| formula | symmetry | method | remark | result |
|---|---|---|---|---|
| ErH2 on ZnO(10-10) | - | ML-DFT (r2SCAN) | - | interface energy per unit area -4.04 J/m² |
| SrEuTa4H12 | Pmmn | ML-DFT (r2SCAN) | - | shear modulus G 54 GPa |
| monoclinic Mg₇Ni₃ | C2/m, No. 12 | ML-DFT (r2SCAN) | - | ΔHf -0.03 eV per atom |
| amorphous Ga₁₇Si₇As₂₄Sb₁₀S₄₂ (at.%) | - | ML-r²SCAN+D3 | a learned potential made the glass | E_form -0.34 eV per atom |
| amorphous In29Hf11Te45Se15 | - | ML-r²SCAN+rVV10 | a learned potential made the glass | modulus of elasticity in tension 29.8 GPa |
| orthorhombic Sr₂Mg₃Ge | Pmm2, No. 25 | ML-DFT (r2SCAN) | - | predicted E_gap 0.00 eV |
| CaS (100) with a Sr₂Nb₅O₉ (001) overlayer | - | ML-r²SCAN+rVV10 | this method failed a lab check | ideal work of separation (W_sep) 1.05 J/m² |
| monoclinic PbSc₂HfSe₆ | C2/m, No. 12 | ML-DFT (r2SCAN) | - | optical dielectric constant calculated with r2SCAN 8.6 |
| AlN (101̄0)–HfAl₃ interface | - | ML-r²SCAN with HSE06 band edges | this method failed a lab check | barrier height ΦBn 2.40 eV |
| orthorhombic Ca₃Cu₈Se₁₁ | Ama2, No. 40 | ML-r²SCAN+U+rVV10 | - | compression modulus 57 GPa |
| orthorhombic BaCd₂O₃ | Cmmm, No. 65 | ML-hybrid DFT (HSE06) | - | ε∞ 4.53 |
| rhombohedral CaPd | R3̄m, No. 166 | ML-r²SCAN+rVV10 | - | predicted E_gap 0.00 eV |
| monoclinic Ra₃HfTiO₇ | C2/m, No. 12 | ML-DFT (r2SCAN) | - | conduction-band effective mass 1.00 mₑ |
| Pt2SeO3 | C2/m | ML-r²SCAN+rVV10 | without LO-TO splitting | maximum zone-center phonon frequency (no LO-TO splitting) 610 cm⁻¹ |
| hexagonal Zr₂Cr₃₀P₁₉ | P6̄, No. 174 | ML-DFT (PBEsol) | - | ΔHf -0.59 eV per atom |
| triclinic Zr₇N₈(212) surface | P1̄, No. 2 | ML-RPBE | - | Ead of C using RPBE 3.13 eV |